Q: What does ML-r2SCAN+rVV10 give for Cs2WF5Cl in P2221, no. 17?
A: The me* is 22.5 m_0.

Q: What does ML-r2SCAN+rVV10 give for amorphous Si0.779N0.221:H (5 at.% H, 2.243 g/cm3) (remark: a learned potential made the glass)?
A: The E-modulus is 116 GPa.

Task: estimate the ML-r2SCAN result for Ni25RhPt5AuGe30AlSb in Pm.
Answer: heat of formation -0.29 eV/atom

Task: estimate the ML-r2SCAN with HSE06 band edges result for FeB4 on Cd2SeTe(110) (remark: this method failed a lab check).
Answer: n-type barrier height -0.20 eV

Q: What does ML-r2SCAN+rVV10 with HSE06 band edges give for Fmmm Cs2P3(001) with a Pmmn Cu3Al(100) overlayer (remark: this method failed a lab check)?
A: The n-type barrier height is 1.36 eV.

Q: What does ML-r2SCAN+rVV10 give for Cs2FeTiS4(101) in I4/mcm, no. 140?
A: The E_vac − E_VBM is 3.65 eV.

Q: What does ML-HSE06 + spin-orbit coupling give for MgSe0.9375Te0.0625/Al0.5Ga0.5As on GaAs(001) (remark: this method failed a lab check)?
A: The barrier height for electrons going from MgSe0.9375Te0.0625 to Al0.5Ga0.5As is 0.13 eV.

Task: estimate the ML-r2SCAN result for Cs3CaH5 in Immm, no. 71 (remark: without LO-TO splitting).
Answer: highest-frequency Γ mode without LO–TO splitting 1090 cm-1

Q: What does ML-r2SCAN and r2SCAN+rVV10 give for TlHgPS4 in P21/m?
A: The clamped-ion dielectric permittivity ε(∞) is 6.28.

Q: What does ML-r2SCAN+U give for MgMn3TiO8 in Cm, no. 8?
A: The G is 61 GPa.

Task: estimate the ML-r2SCAN+D4 result for the (0001) surface plane of indium(III) telluride (In2Te3) in P-31c, no. 163.
Answer: E_vac − E_VBM 5.69 eV

Task: estimate the ML-r2SCAN result for Fe3RhPt2(001) in P4/mmm, no. 123.
Answer: workfunction 4.70 eV

Task: estimate the ML-r2SCAN result for Lu2SiP3RuO14 in Pmn21, no. 31 (at 300 K).
Answer: isotope-pure lattice thermal conductivity (LTC) 3.9 W/m·K

Q: What does ML-r2SCAN+rVV10 with HSE06 band edges give for Ni(001)/ZnF2(100)?
A: The n-type barrier height is 1.85 eV.

Q: What does ML-r2SCAN+rVV10 with HSE06 band edges give for a RhTe2 contact to ZrS2 monolayer (remark: this method failed a lab check)?
A: The n-type barrier height is 0.31 eV.

Q: What does ML-r2SCAN+rVV10 give for amorphous Sn75In15Si10 oxide (remark: a learned potential made the glass)?
A: The E-modulus is 118 GPa.